Estimates, from a fitted model

Columns: ML-estimated Young's modulus [GPa]; ML-estimated Debye characteristic temperature [kelvins]; ML-estimated volume per atom [Å³]
Yb₁.₄Sc₀.₆Si₂O₇ | 196 530 12.23
Sr₂Fe₆O₁₁ | 144 467 12.40
NbN0.931O0.049 | 390 439 10.67
Ti0.65Nb0.066Ta0.044V0.24C | 463 836 10.22
Mg₀.₀₃Si₀.₉₇ | 127 581 20.6
Al₀.₂In₀.₈Mn₃N₀.₇₆ | 166 367 13.14
HfNbZrTiVN5 | 381 592 10.69
Sm₂BaSc₂S₇ | 90 307 23.3
Ti₀.₅V₀.₅C | 481 914 9.72
HfZrSiC₃ | 318 561 12.26
KMn₂O₄ | 94 397 12.95
HoAl₂C₂ (P4/mbm, no. 127) | 264 570 12.91
B₄N | 488 1400 7.24
Hf₂BeB | 249 389 14.19
BiC₂P₁₀H₃ | 37.9 270 18.05
Ta₀.₂Zr₀.₈C | 447 670 12.62
Dy₄Hf₃O₁₂ (P-1, no. 2) | 231 436 13.02
Ti₁.₆V₁.₄MnC₂ | 269 597 11.30
HoAlSi₀.₃₇Ge₀.₆₃ | 139 353 19.62
Ti₀.₆₅Ta₀.₁₁V₀.₂₃₀₄Sc₀.₀₀₉₆C | 467 810 10.22
KY | 11.5 145 51.0
Si₂Os | 298 492 13.99
MgSb | 58 248 27.2
Ba₃Ti₆Re₁₄ | 167 246 18.19
SrReH₄BrO₆ | 35.4 245 13.56
Ta₀.₀₆₆Ti₀.₆₅Mo₀.₀₄₄V₀.₂₄C | 465 829 10.16
Zr₂GaN | 238 475 15.78
Hf₀.₆Ti₀.₄ (P6₃/mmc, no. 194) | 122 252 20.6
Pt0.81Rh0.19 | 198 256 14.81
Sr6TiSb6O23 | 172 466 13.39
Ir₀.₇Al₀.₃ | 309 315 13.95
Ni₂CAl | 188 447 10.28